Neural-network predictions for known or invented materials (not calculations)

## monolayer PtTe2 on Sn(101)
ML-r2SCAN+rVV10 with HSE06 band edges results
remark: this method failed a lab check
n-type barrier height: 0.7 eV

## AuPtAs (space group P-62m), Pt and Au on each other's sites, charge: 0
ML-r2SCAN results
antisite pair formation energy (nearby sites): 0.6 eV

## non-crystalline Ge0.33Si0.24Se0.43
ML-r2SCAN results
remark: a learned potential made the glass
static dielectric constant: 13

## TmCuPb (space group P63mc), neutral Pb vacancy, Pb-rich
ML-r2SCAN results
E_f: 2.8 eV

## FeCoO3(10-14) surface (space group R-3), from the bulk band edges
ML-HSE06 results
E_vac − E_VBM: 7.8 eV

## monolayer phosphorene on Ir(111)
ML-r2SCAN+rVV10 results
unrelaxed interfacial cleavage energy: 3.4 J/m2

## NSc2Zn4Ir(001) surface (space group P4/mmm)
ML-PBEsol results
surface energy γ: 1.4 J/m2

## monolayer ZrSe2 on Ni(100)
ML-r2SCAN+rVV10 results
unrelaxed interfacial cleavage energy: 1.6 J/m2